Formula; Functional; Remark; Conduction band discontinuity (Hf0.6Ga0.4O1.8 minus InSb) [eV]
a-Hf0.6Ga0.4O1.8 deposited on InSb; ML-r2SCAN with hybrid band edges; "a learned potential made the glass; this method failed a lab check"; 2.7